Values estimated by a neural network for known or invented materials

We ran an ML model of a dielectric-dependent hybrid+SOC on β-Ga2O3/β-(Al0.625Ga0.375)2O3 on a (010) β-In0.5Ga1.5O3 substrate (remark: this method failed a lab check) and found that its CBO (β-Al1.25Ga0.75O3 relative to β-Ga2O3) is 1.17 eV.
We ran an ML model of a dielectric-dependent hybrid+SOC on β-Al0.25In0.25Ga1.5O3/β-AlGaO3 on β-Al1.5Ga0.5O3(−201) (remark: this method failed a lab check) and found that its CBO (β-AlGaO3 relative to β-Al0.25In0.25Ga1.5O3) is 0.90 eV.
We ran an ML model of a dielectric-dependent hybrid+SOC on CaSnO3/NaTa0.5Nb0.5O3 on SrHf0.5Sn0.5O3(001) (remark: this method failed a lab check) and found that its CBO (NaTa0.5Nb0.5O3 relative to CaSnO3) is -0.36 eV.
We ran an ML model of a dielectric-dependent hybrid+SOC on BaTiO3/Ba0.5Pb0.5TiO3 on a (001) PbHfO3 substrate (remark: this method failed a lab check) and found that its CBO (Ba0.5Pb0.5TiO3 relative to BaTiO3) is -0.07 eV.
We ran an ML model of a dielectric-dependent hybrid+SOC on KTa0.5Sb0.5O3/LaScO3 on BaTiO3(001) (remark: this method failed a lab check) and found that its CBO (LaScO3 relative to KTa0.5Sb0.5O3) is 1.71 eV.
When LaScO3/PbZr0.25Ti0.75O3 on a (001) BaTiO3 substrate is calculated with an ML model of a dielectric-dependent hybrid+SOC (remark: this method failed a lab check), the CBO (PbZr0.25Ti0.75O3 relative to LaScO3) is -2.78 eV.
When PbGeO3/NaSbO3 on LSAT(001) is calculated with an ML model of a dielectric-dependent hybrid+SOC (remark: this method failed a lab check), the CBO (NaSbO3 relative to PbGeO3) is 0.99 eV.
When KTa0.75Nb0.25O3/La0.5Y0.5ScO3 on a (001) LaAl0.75Ga0.25O3 substrate is calculated with an ML model of a dielectric-dependent hybrid+SOC (remark: this method failed a lab check), the CBO (La0.5Y0.5ScO3 relative to KTa0.75Nb0.25O3) is 3.03 eV.
We ran an ML model of a dielectric-dependent hybrid+SOC on β-Al0.25In0.5Ga1.25O3/β-Al0.75In0.25GaO3 on β-Ga2O3(001) (remark: this method failed a lab check) and found that its CBO (β-Al0.75In0.25GaO3 relative to β-Al0.25In0.5Ga1.25O3) is 0.63 eV.
We ran an ML model of a dielectric-dependent hybrid+SOC on BaZr0.25Ti0.75O3/La0.5Y0.5Sc0.5In0.5O3 on a (001) LaScO3 substrate (remark: this method failed a lab check) and found that its CBO (La0.5Y0.5Sc0.5In0.5O3 relative to BaZr0.25Ti0.75O3) is 2.85 eV.
We ran an ML model of a dielectric-dependent hybrid+SOC on β-In0.5Ga1.5O3/β-Al0.5In0.25Ga1.25O3 on β-Ga2O3(001) (remark: this method failed a lab check) and found that its CBO (β-Al0.5In0.25Ga1.25O3 relative to β-In0.5Ga1.5O3) is 0.53 eV.
We ran an ML model of a dielectric-dependent hybrid+SOC on PbSnO3/K0.5Na0.5NbO3 on a (001) K0.5Ag0.5NbO3 substrate (remark: this method failed a lab check) and found that its CBO (K0.5Na0.5NbO3 relative to PbSnO3) is -0.61 eV.
We ran an ML model of a dielectric-dependent hybrid+SOC on β-Al1.25In0.5Ga0.25O3/β-(Al0.75In0.25)2O3 on a (010) β-Al0.25Ga1.75O3 substrate (remark: this method failed a lab check) and found that its CBO (β-Al1.5In0.5O3 relative to β-Al1.25In0.5Ga0.25O3) is 0.43 eV.
When Ba0.5Ca0.5HfO3/LaAl0.5Ga0.5O3 on a (001) NaSbO3 substrate is calculated with an ML model of a dielectric-dependent hybrid+SOC (remark: this method failed a lab check), the CBO (LaAl0.5Ga0.5O3 relative to Ba0.5Ca0.5HfO3) is 0.13 eV.
We ran an ML model of a dielectric-dependent hybrid+SOC on β-(Al0.25Ga0.75)2O3/β-Al0.25In0.25Ga1.5O3 on a (−201) β-Al0.75Ga1.25O3 substrate (remark: this method failed a lab check) and found that its CBO (β-Al0.25In0.25Ga1.5O3 relative to β-Al0.5Ga1.5O3) is -0.29 eV.
When PbTi0.25Ge0.75O3/NaSbO3 on a (001) CaGeO3 substrate is calculated with an ML model of a dielectric-dependent hybrid+SOC (remark: this method failed a lab check), the CBO (NaSbO3 relative to PbTi0.25Ge0.75O3) is -0.69 eV.
When La0.5Y0.5Al0.25In0.75O3/AgNbO3 on a (001) LaGaO3 substrate is calculated with an ML model of a dielectric-dependent hybrid+SOC (remark: this method failed a lab check), the CBO (AgNbO3 relative to La0.5Y0.5Al0.25In0.75O3) is -2.46 eV.
We ran an ML model of a dielectric-dependent hybrid+SOC on BiAl0.25Lu0.75O3/LaScO3 on YInO3(001) (remark: this method failed a lab check) and found that its CBO (LaScO3 relative to BiAl0.25Lu0.75O3) is 1.79 eV.
We ran an ML model of a dielectric-dependent hybrid+SOC on β-(In0.25Ga0.75)2O3/β-AlGaO3 on a (010) β-Al0.5In0.25Ga1.25O3 substrate (remark: this method failed a lab check) and found that its CBO (β-AlGaO3 relative to β-In0.5Ga1.5O3) is 1.53 eV.
We ran an ML model of a dielectric-dependent hybrid+SOC on β-Al0.75Ga1.25O3/β-In0.25Ga1.75O3 on β-Al1.25In0.25Ga0.5O3(010) (remark: this method failed a lab check) and found that its CBO (β-In0.25Ga1.75O3 relative to β-Al0.75Ga1.25O3) is -1.07 eV.
When β-(Al0.25Ga0.75)2O3/β-(Al0.625Ga0.375)2O3 on a (001) β-Ga2O3 substrate is calculated with an ML model of a dielectric-dependent hybrid+SOC (remark: this method failed a lab check), the CBO (β-Al1.25Ga0.75O3 relative to β-Al0.5Ga1.5O3) is 0.72 eV.
We ran an ML model of a dielectric-dependent hybrid+SOC on KTaO3/LaAl0.5Sc0.5O3 on a (001) Ba0.5Ca0.5TiO3 substrate (remark: this method failed a lab check) and found that its CBO (LaAl0.5Sc0.5O3 relative to KTaO3) is 2.75 eV.
When PbHf0.75Ti0.25O3/SrHf0.25Ti0.75O3 on Sr0.5Pb0.5SnO3(001) is calculated with an ML model of a dielectric-dependent hybrid+SOC (remark: this method failed a lab check), the CBO (SrHf0.25Ti0.75O3 relative to PbHf0.75Ti0.25O3) is -0.41 eV.
When β-(Al0.625Ga0.375)2O3/β-(Al0.75Ga0.25)2O3 on a (001) β-Ga2O3 substrate is calculated with an ML model of a dielectric-dependent hybrid+SOC (remark: this method failed a lab check), the CBO (β-Al1.5Ga0.5O3 relative to β-Al1.25Ga0.75O3) is 0.16 eV.
When β-Al0.5In0.25Ga1.25O3/β-Al1.5In0.25Ga0.25O3 on β-Al0.25In0.5Ga1.25O3(010) is calculated with an ML model of a dielectric-dependent hybrid+SOC (remark: this method failed a lab check), the CBO (β-Al1.5In0.25Ga0.25O3 relative to β-Al0.5In0.25Ga1.25O3) is 0.68 eV.
We ran an ML model of a dielectric-dependent hybrid+SOC on BaSn0.5Ge0.5O3/LaScO3 on a (001) SrTiO3 substrate (remark: this method failed a lab check) and found that its CBO (LaScO3 relative to BaSn0.5Ge0.5O3) is 3.95 eV.
We ran an ML model of a dielectric-dependent hybrid+SOC on K0.5Na0.5TaO3/K0.5Ag0.5TaO3 on a (001) SrTiO3 substrate (remark: this method failed a lab check) and found that its CBO (K0.5Ag0.5TaO3 relative to K0.5Na0.5TaO3) is -0.05 eV.
When SrSnO3/YInO3 on a (001) LaScO3 substrate is calculated with an ML model of a dielectric-dependent hybrid+SOC (remark: this method failed a lab check), the CBO (YInO3 relative to SrSnO3) is 1.29 eV.
When β-(Al0.625Ga0.375)2O3/β-Al0.5In0.5GaO3 on a (010) β-Ga2O3 substrate is calculated with an ML model of a dielectric-dependent hybrid+SOC (remark: this method failed a lab check), the CBO (β-Al0.5In0.5GaO3 relative to β-Al1.25Ga0.75O3) is -1.40 eV.
We ran an ML model of a dielectric-dependent hybrid+SOC on PbSnO3/Y0.5Bi0.5ScO3 on a (001) K0.5Ag0.5Ta0.75Sb0.25O3 substrate (remark: this method failed a lab check) and found that its CBO (Y0.5Bi0.5ScO3 relative to PbSnO3) is 1.45 eV.
We ran an ML model of a dielectric-dependent hybrid+SOC on CaSn0.75Ti0.25O3/LaScO3 on a (001) Sr0.5Pb0.5Zr0.75Ge0.25O3 substrate (remark: this method failed a lab check) and found that its CBO (LaScO3 relative to CaSn0.75Ti0.25O3) is 1.60 eV.
When β-Al0.25In0.5Ga1.25O3/β-(Al0.75Ga0.25)2O3 on a (001) β-In0.5Ga1.5O3 substrate is calculated with an ML model of a dielectric-dependent hybrid+SOC (remark: this method failed a lab check), the CBO (β-Al1.5Ga0.5O3 relative to β-Al0.25In0.5Ga1.25O3) is 1.17 eV.